Estimates, from a fitted model

Columns: ML-estimated refractive index; ML-estimated enthalpy of formation [eV per atom]
Ni6La3P3SO21: 1.83 -2.38
Be2PbO4: 2.10 -2.15
Fe2PHO5: 1.75 -1.91
K2NaVF6: 1.42 -3.21
S3Sb2O14: 1.67 -1.44
Mn2H8S3N2O11.9F0.1: 1.60 -1.27
Cs2KGaBr6: 1.70 -1.74
LiOGeN: 1.90 -1.39